Surrogate-model predictions

formula	method	remark	work of separation W_sep [J/m²]
SrMg(110)/PdTe(10-10)	ML-predicted r2SCAN+rVV10	-	2
PtS(100)/KN3(100)	ML-predicted r2SCAN+rVV10	-	0.6
Fm-3m Ca(111) on P42/mnm MgF2(101)	ML-predicted r2SCAN+rVV10	this method failed a lab check: work of separation	0.72
Au(111)/GaSb(100)	ML-predicted r2SCAN+rVV10	this method failed a lab check: work of separation	1.38